Estimates for ideal, clean interfaces

ML-predicted r2SCAN+rVV10 run on F4̄3m TaRuSb(110) covered by Fd3̄m C(100) finished: ideal work of separation = 4.32 J m⁻²
ML-predicted r2SCAN+rVV10 run on Fm-3m YSb(100) on I213 Hg3S2Cl2(100) (remark: this method failed a lab check: work of separation) finished: ideal work of separation = 1.44 J m⁻²
ML-predicted r2SCAN+rVV10 run on rutile-structured TiO₂(100) covered by Y(0001) (remark: this method failed a lab check: a work of adhesion's change between two substrates) finished: ideal work of separation = 2.62 J m⁻²
ML-predicted r2SCAN+rVV10 run on P63/mmc La(0001) on I41md NbAs(101) finished: ideal work of separation = 2.98 J m⁻²
ML-predicted r2SCAN+rVV10 run on P63/mcm Y5Si3(10-10) on P63/mmc TaS2(0001) finished: ideal work of separation = 2.71 J m⁻²
ML-predicted r2SCAN+rVV10 run on Co(0001) on WSi2(110) (molybdenum disilicide structure) (remark: this method has passed no lab check, and failed one on pairs that react) finished: ideal work of separation = 4.25 J m⁻²
ML-predicted r2SCAN+rVV10 run on VC(110) covered by Ca(111) (remark: this method has passed no lab check, and failed one on pairs that react) finished: ideal work of separation = 3.17 J m⁻²
ML-predicted r2SCAN+rVV10 run on P3̄m1 Er₂O₂Se(011̄1) covered by Fm3̄m HoS(100) (remark: this method failed a lab check: work of separation) finished: ideal work of separation = 1.38 J m⁻²
ML-predicted r2SCAN+rVV10 run on P4₂/mmc PtS(101) covered by P6₃/mmc Os(101̄0) (remark: this method failed a lab check: work of separation) finished: ideal work of separation = 2.85 J m⁻²
ML-predicted r2SCAN+rVV10 run on Pna2₁ BiInO₃(010) covered by I4/mmm In(101) (remark: this method failed a lab check: work of separation) finished: ideal work of separation = 0.91 J m⁻²
ML-predicted r2SCAN+rVV10 run on Pm-3m LaZn(111) on Pnma NdGaO3(110) (remark: this method failed a lab check: work of separation) finished: ideal work of separation = 2.17 J m⁻²
ML-predicted r2SCAN+rVV10 run on F4̄3m BeS(100) covered by I4/mmm Ba₂HfS₄(001) finished: ideal work of separation = 1.36 J m⁻²
ML-predicted r2SCAN+rVV10 run on Fm-3m LaBi(100) on P42/mnm ZnSb2O6(100) (remark: this method failed a lab check: work of separation) finished: ideal work of separation = 1.98 J m⁻²
ML-predicted r2SCAN+rVV10 run on Fd3̄m HfMo₂(110) covered by C2/m Hf₂Te(001) finished: ideal work of separation = 2.64 J m⁻²
ML-predicted r2SCAN+rVV10 run on Pm-3m PdCu3(111) on Fd-3m ZrMo2(111) finished: ideal work of separation = 4.2 J m⁻²
ML-predicted r2SCAN+rVV10 run on P4/nmm Ba₂OTe(001) covered by P2₁/m Ir₄Si₅(001) (remark: this method failed a lab check: work of separation) finished: ideal work of separation = 0.75 J m⁻²
ML-predicted r2SCAN+rVV10 run on I4/mmm Ba₂HfS₄(001) covered by Aea2 Si₂CN₄(100) finished: ideal work of separation = 0.67 J m⁻²
ML-predicted r2SCAN+rVV10 run on P6/mmm YGa2(11-20) on P63/mmc Dy(0001) finished: ideal work of separation = 2.41 J m⁻²
ML-predicted r2SCAN+rVV10 run on R3̄m Ca₂PI(0001) covered by R3̄m Sb₂Te₂Se(0001) finished: ideal work of separation = 0.17 J m⁻²
ML-predicted r2SCAN+rVV10 run on I4₁/amd Sn(110) covered by Pm3̄m TbHg(100) finished: ideal work of separation = 2.41 J m⁻²
ML-predicted r2SCAN+rVV10 run on Pnnm OsSb₂(101) covered by P4₂/ncm AuBr(001) finished: ideal work of separation = 0.41 J m⁻²
ML-predicted r2SCAN+rVV10 run on I4/mmm Na₂HgO₂(001) covered by R3̄m PtCoO₂(112̄0) (remark: this method failed a lab check: work of separation) finished: ideal work of separation = 0.94 J m⁻²
ML-predicted r2SCAN+rVV10 run on P4₂/mnm IrO₂(110) covered by Ibam V₆Si₅(010) finished: ideal work of separation = 3.99 J m⁻²
ML-predicted r2SCAN+rVV10 run on P6₃mc MoN(101̄0) covered by P6₃/mmc Ti(101̄0) finished: ideal work of separation = 4.95 J m⁻²
ML-predicted r2SCAN+rVV10 run on R3̄m AgInO₂(011̄2) covered by P6/mmm YB₂(101̄1) (remark: this method failed a lab check: work of separation) finished: ideal work of separation = 2.82 J m⁻²
ML-predicted r2SCAN+rVV10 run on R3̄m Bi(0001) covered by Cmcm TaB(001) finished: ideal work of separation = 1.64 J m⁻²
ML-predicted r2SCAN+rVV10 run on Cmcm SnSe(010) covered by P6₃/mmc NbSe₂(0001) (remark: this method failed a lab check: work of separation) finished: ideal work of separation = 0.5 J m⁻²
ML-predicted r2SCAN+rVV10 run on I4/mcm Pt3Ge(112) on P6/mmm ZrB2(0001) finished: ideal work of separation = 4.95 J m⁻²
ML-predicted r2SCAN+rVV10 run on I4̄2m Ag₂BaGeS₄(110) covered by Imma BaAg₂(112) (remark: this method failed a lab check: work of separation) finished: ideal work of separation = 1.56 J m⁻²
ML-predicted r2SCAN+rVV10 run on R3̄m B₆As(101̄1) covered by P6/mmm TaB₂(0001) (remark: this method failed a lab check: work of separation) finished: ideal work of separation = 4.12 J m⁻²
ML-predicted r2SCAN+rVV10 run on Pm3̄m NiAl(110) covered by P6₃/mcm Zr₅Si₃(101̄0) finished: ideal work of separation = 3.49 J m⁻²
ML-predicted r2SCAN+rVV10 run on P4₂/mnm TaO₂(110) covered by P4₁2₁2 Ti₅Si₄(101) finished: ideal work of separation = 2.43 J m⁻²